Rough figures, taken from calculations and perturbed at random

formula & space group & system & method & remark & result \\
\hline
BAs & F-43m & In migration by the interstitial mechanism, zinc-blende, charge +1 & approximate r2SCAN & In r2SCAN another form that isn't compact lies up to 0.4 eV below the one that the barrier counts from & migration barrier (at least along [1 0 0]) 2.21 eV \\
GaN & - & La_i diffusion, charge state +3 & approximate r2SCAN & In r2SCAN a form with the displaced host atom further from the guest, or the host further rearranged, lies up to 0.8 eV below the lowest compact form & migration barrier (within the (0 0 1) plane) 0.58 eV \\
GaAs & - & P–vacancy pair moving on the As sublattice, charge state -1 & approximate HSE06 & - & migration barrier (in all three dimensions) 2.66 eV \\
CoSi2 & Fm-3m & P migration by the vacancy mechanism, fluorite-type, on Si's site, paired with a vacancy of Si & approximate r2SCAN & - & migration barrier (in all three dimensions) 2.31 eV \\
tetragonal TiSrO3 & - & Au_i diffusion, charge state +1 & approximate HSE06 & - & migration barrier (in all three dimensions) 1.64 eV \\
corundum Al2O3 & - & Ca–vacancy pair moving on the Al sublattice, charge state -4 & approximate r2SCAN & 2 of the search's elastic bands or relaxations gave no result, which could hide a lower path; The guest and the vacancy have formal charges of one sign, so they may repel, and be kept together only by the definition & migration barrier (within the (0 0 1) plane) 2.44 eV \\
ZnTe & - & Fe_i diffusion, charge state +1, unpaired electrons: 3 & approximate r2SCAN & The search reached its limit of time before it had tried every likely hop, so a lower path is likelier than usual & migration barrier (in all three dimensions) 0.33 eV \\
hexagonal La2O3 & - & Ta_i diffusion, charge state +5 & approximate r2SCAN & - & migration barrier (within the (0 0 1) plane) 2.76 eV \\
α-quartz SiO2 & - & Au_i diffusion, charge state +1 & approximate r2SCAN & - & migration barrier (along [0 0 1]) 0.05 eV \\
ordered zincblende In0.5Ga0.5As & - & K_i diffusion, charge state +1 & approximate r2SCAN & - & migration barrier (in all three dimensions) 0.97 eV \\
BeO & P63mc & B migration by the interstitial mechanism, wurtzite, charge +3 & approximate r2SCAN & r2SCAN's barrier changed by +0.32 eV from the smaller supercell to the larger, so it may not be converged in the cell's size & migration barrier (in all three dimensions) 2.15 eV \\
orthorhombic YF3 & - & Al_i diffusion, charge state +3 & approximate HSE06 & - & migration barrier (along [0 1 0]) 2.32 eV \\
zircon-type HfSiO4 & - & Cu_i diffusion, charge state +1 & approximate HSE06 & - & migration barrier (along [0 0 1]) 0.28 eV \\
CdTe & F-43m & Ag migration by the interstitial mechanism, zinc-blende, charge +1 & approximate HSE06 & - & migration barrier (in all three dimensions) 0.24 eV \\
zincblende ZnS & - & In–vacancy pair moving on the Zn sublattice, charge state -1 & approximate HSE06 & - & migration barrier (in all three dimensions) 1.16 eV \\
anatase TiO2 & - & interstitial vanadium diffusion, charge state +5 & approximate r2SCAN & - & migration barrier (in all three dimensions) 1.53 eV \\
ordered crystalline ZnGaInO4 & - & Zr_i diffusion, charge state +4 & approximate HSE06 & In r2SCAN a form with the displaced host atom further from the guest, or the host further rearranged, lies up to 0.9 eV below the lowest compact form & migration barrier (along [0 1 0]) 1.5 eV \\
zircon-type ZrSiO4 & - & Pd_i diffusion, charge state 0 & approximate r2SCAN & - & migration barrier (along [0 0 1]) 0.28 eV \\
GeO2 & P42/mnm & Li migration by the interstitial mechanism, rutile, charge +1 & approximate r2SCAN & - & migration barrier (along [0 0 1]) 0.41 eV \\
monoclinic HfO2 & - & S–vacancy pair moving on the O sublattice, charge state +2 & approximate r2SCAN & - & migration barrier (within the (1 0 0) plane) 2.9 eV \\
rutile SnO2 & - & Ga_i diffusion, charge state +3 & approximate r2SCAN & - & migration barrier (along [0 0 1]) 0.09 eV \\
ZnO & P63mc & Sn migration by the vacancy mechanism, wurtzite, on Zn's site, paired with a vacancy of Zn, charge 0 & approximate r2SCAN & - & migration barrier (within the (0 0 1) plane) 1.99 eV \\
ordered ferroelectric Hf0.5Zr0.5O2 & - & Pt_i diffusion, charge state 0 & approximate r2SCAN & - & migration barrier (along [1 0 0]) 1.13 eV \\
MgO & - & Au_i diffusion, charge state +1 & approximate HSE06 & - & migration barrier (in all three dimensions) 0.54 eV \\
monoclinic ZrO2 & - & Ti_i diffusion, charge state +2 & approximate r2SCAN & If the spin changes on the way, to 2 unpaired electrons, the barrier in HSE06 could be as low as 2.35 eV & migration barrier (along [1 0 1]) 2.78 eV \\
rocksalt ZrN & - & In–vacancy pair moving on the Zr sublattice & approximate r2SCAN & - & migration barrier (in all three dimensions) 4.32 eV \\
zincblende BN & - & Ni_i diffusion, charge state +2, unpaired electrons: 2 & approximate r2SCAN & - & migration barrier (in all three dimensions) 1.26 eV \\